Surrogate-model predictions

formula & method & remark & work of separation [J/m²] \\
\hline
orthorhombic Cu$_{3}$Sn (100) deposited on L12 NbRh$_{3}$ (110) & surrogate r²SCAN+rVV10 & - & 3.44 \\
Ca (111) on NbC (110) & surrogate r²SCAN+rVV10 & this method has passed no lab check, and failed one on pairs that react & 3.06 \\
hexagonal Mg (0001) deposited on cubic Mo$_{3}$Ge (110) & surrogate r²SCAN+rVV10 & - & 2.69 \\
hexagonal TaB$_{2}$ (10$\bar{1}$2) deposited on tetragonal AgGaSe$_{2}$ (101) & surrogate r²SCAN+rVV10 & this method failed a lab check: work of separation & 2.42 \\